Provenance: each value below was estimated by a machine-learned model emulating the named method, and none was calculated or measured. Some random noise has been added.

In the ML-estimated HSE06 description of Si (Fd-3m) with interstitial F sitting right next to Sr at a site normally held by Si, the pair binding energy (energy of the isolated neutral defects minus that of the neutral pair) is 2.4 eV.
The interfacial work of separation that ML-estimated r2SCAN+rVV10 assigns to the Ni(111)/LaOBr(001) (matlockite structure) stack with B at a dose of 1.2e15 cm^-2 between the layers (remark: this method failed a lab check: a work of adhesion's change between two substrates) is 0.2 J/m².
The ML-estimated HSE06 functional places the neutral-pair binding energy (positive when the pair is more stable than its separate neutral parts) for substitutional Co on the Te site and one C atom adsorbed on the sheet on neighbouring sites in monolayer MoTe2 at 2.4 eV.
For interstitial Cl at the interface that Ge(110) forms with CoSi2 (fluorite type) (remark: an idealized interface), ML-estimated r2SCAN gives the segregation energy (dopant energy at the best interface site minus that inside the semiconductor) as -2.0 eV.
In ML-estimated HSE06, the pair binding energy (neutral charge states, negative if unbound) associated with Mn on the Si sublattice as a nearest neighbour of Na occupying one Si site in SiC (F-43m) is 1.2 eV.
If you need the total neutral-cluster binding energy for the SnGe2V cluster in Si, ML-estimated HSE06 gives 2.10 eV.
ML-estimated r2SCAN+rVV10 interfacial work of separation for the Sn(100)/HfGeO4(001) (scheelite structure) junction incorporating B at an areal density of 4.3 nm^-2 (remark: this method failed a lab check: a work of adhesion's change between two substrates): 0.8 J/m2.
Note on TiN(001) on B-type pentoxide-type Nb2O5(111) with an amount of O equivalent to 0.59 ML between them (remark: this method failed a lab check: a work of adhesion's change between two substrates): relaxed work of separation (impurity left on the energetically preferred surface) with ML-estimated r2SCAN+rVV10 is 0.32 J/m².
The ML-estimated r2SCAN functional places the impurity-modified work of separation for NiSi(111) (MnP structure) covered first with O impurities at 9.7e14 cm⁻² and then with Pb(001) (remark: not checked against measurements) at about 0.23 J/m2.
The ML-estimated HSE06 number for the complex binding energy (sum of the two neutral formation energies minus that of the neutral pair) of Cd on the Si sublattice directly beside Pt on the Si sublattice in silicon is 0.5 eV.
If ML-estimated HSE06 is used for Cu2O (Pn-3m) with a single Y atom replacing Cu sitting right next to one Bi atom in place of a host O atom, the resulting neutral-pair binding energy is about 0.9 eV.
Density functional theory with ML-estimated r2SCAN puts the minimum segregation energy (interface minus semiconductor interior, at the most favourable site) for the Sb_Ge substitutional defect at the plane of contact between Zr and Ge(001) (remark: an idealized interface) at -1.2 eV.
Evaluating the incremental binding energy (separate cluster and interstitial minus the combined complex, all neutral) for the vacancy-dopant cluster Sb3V in silicon with an interstitial Mo atom attached with ML-estimated HSE06 gives 2.0 eV.
In the ML-estimated HSE06 description of the first-neighbour pair formed by Cl at a site normally held by As and the Al monovacancy in zinc-blende AlAs, the binding energy (separated minus paired, all defects neutral) is 3.8 eV.
Checked the ML-estimated r2SCAN best-site segregation energy for Sn at a site normally held by Si at the interface between V3Ge and SiGe(110) (remark: an idealized interface) and got about 0.1 eV.
ML-estimated r2SCAN+rVV10 | a film of TiN(001) on polar orthorhombic hafnia-type ZrO2(210) with 1.1e15 atoms/cm² of S at the interface (remark: this method failed a lab check: a work of adhesion's change between two substrates) | separation energy per unit area (after relaxation, impurity kept on the side that minimizes the energy) | 0.65 J/m²
